Surrogate-model predictions for possibly hypothetical materials (not first-principles results).

ML-r2SCAN+rVV10 with HSE06 band edges run on barium fluoride (111) [Fm-3m]/CaZn2P2(0001) [P-3m1] junction finished: valence band discontinuity ΔE_v (positive if higher in BaF2) = -5.7 eV
ML-r2SCAN+rVV10 with HSE06 band edges run on aluminum nitride (10-10) [P63mc]/germanium selenide (100) [Pnma] junction, fit 3 finished: valence band discontinuity ΔE_v (positive if higher in AlN) = -2.1 eV